amorphous boron aluminum phosphorus oxide (B₀.₈₆Al₀.₁P₀.₀₄O₁.₅₄) by ML-r²SCAN (remark: a learned potential made the glass) => static relative permittivity ε_r 3.76
ordered In₀.₁₂₅Ga₀.₈₇₅Sb (#115) by ML-r²SCAN (remark: without LO-TO splitting) => highest-frequency Γ mode without LO–TO splitting 228 cm-1
a-Zn-H (21 at.% H, balance Zn, 2.163 g/cm3) by ML-r2SCAN+rVV10 (remark: a learned potential made the glass) => formation energy 0.13 eV/atom
junction between In₀.₈₁₂₅Al₀.₁₈₇₅As₀.₁₈₇₅P₀.₈₁₂₅ and ZnₓMg₁₋ₓSe (x = 0.9375) grown on InP(001) by ML-HSE06+SOC (remark: this method failed a lab check) => band offset VBM(In₀.₈₁₂₅Al₀.₁₈₇₅As₀.₁₈₇₅P₀.₈₁₂₅) − VBM(Zn₀.₉₃₇₅Mg₀.₀₆₂₅Se) 0.34 eV